Ca2FeInPO3 (No. 129), In–Ca antisite pair, charge: 0 by ML-DFT (r2SCAN) => ΔE for site exchange of a nearby atom pair 1.93 eV
potassium cerium niobium oxide (KCeNbO5) (No. 15), point defect Nb_Ce, at the defect's most favorable μ limit by ML-r²SCAN with HSE06 band edges (remark: further charges may be stable) => formation energy with the Fermi level at midgap -0.03 eV